All values below are estimates from a machine-learned model of what the named method would give, not calculations or measurements. Some random noise has been added.

The ML-estimated HSE06 result for the defect-pair binding energy (all species neutral, positive for attraction) of Mo on a host lattice site adjacent to one Li atom in place of a host Si atom in Si (Fd-3m) is 2.2 eV.
For reference, the ML-estimated HSE06 pair binding energy (energy of the isolated neutral defects minus that of the neutral pair) for a defect pair in SiGe (F-43m) with the S_i defect next to interstitial O is 0.5 eV.
With exchange and correlation described by ML-estimated r2SCAN, the best-site segregation energy (interface minus semiconductor interior) for the Pd_i defect where PdCoO2 meets Si(111) (remark: an idealized interface) is -1.2 eV.
In the ML-estimated r2SCAN+rVV10 description of the TiN(001)/FeSi-type CoSi(110) boundary decorated with 12.0 atoms/nm² of Cl (remark: this method has passed no lab check, and failed one on pairs that react), the work of separation is about 1.74 J/m².
With exchange and correlation described by ML-estimated HSE06, the binding energy for one Pd atom in an interstitial position with substitutional Co on the Ti site as its nearest neighbour in tetragonal SrTiO3 (remark: all defects neutral) is 2.85 eV.
For a system consisting of a single C interstitial at the interface of Si(001) with an overlayer of Sr (fcc) (remark: an idealized interface), the ML-estimated r2SCAN dopant segregation energy is about -3.01 eV.
We report the ML-estimated HSE06 pair binding energy (neutral charge states, negative if unbound) for SiGe with an interstitial Cr atom sitting right next to substitutional Hf on the Ge site as 1.1 eV.
With ML-estimated HSE06, the defect binding energy (pair and separate parts all uncharged, positive means bound) for Zr substituting for Ge immediately neighbouring an interstitial Al atom in Ge is 3.36 eV.
For a vacancy whose nearest neighbours include four N in Ge (Fd-3m) after capturing interstitial S, we find the ML-estimated HSE06 trapping energy (energy released when the neutral cluster binds one more neutral interstitial) to be about 1.8 eV.
The predicted defect-defect binding energy for the 1NN complex of Sb on a host lattice site with Ca occupying one Si site in Si (Fd-3m) (remark: all defects neutral), using ML-estimated HSE06, is 1.9 eV.
Applied to the defect formed when a single Al vacancy captures an interstitial Ru atom in zinc-blende AlAs, ML-estimated HSE06 gives the binding energy (separated minus paired, all defects neutral) as about 3.97 eV.
At the ML-estimated HSE06 level, the total complex binding energy (summed formation energies of the neutral constituents minus that of the neutral cluster) for a vacancy decorated with three As and one Se on adjacent substitutional sites in germanium is 6.9 eV.
For Pt on the Ga sublattice next to the Pd interstitial in In0.5Ga0.5As, with In and Ga in alternate (001) planes (the real alloy is mostly random), the neutral-state binding energy expected from ML-estimated HSE06 is 1.1 eV.
When Ga at a site normally held by Si at the interface between YIn (relaxed from COD 1539397) and Si(111) (remark: an idealized interface) is treated with ML-estimated r2SCAN, the segregation energy (minimum dopant energy over interface sites minus its energy within the semiconductor) is -0.75 eV.
As for interstitial Ag at the interface of Si(001) with an overlayer of Nb3Sn (remark: an idealized interface), the segregation energy (minimum dopant energy over interface sites minus its energy within the semiconductor) with ML-estimated r2SCAN comes out at -2.5 eV.
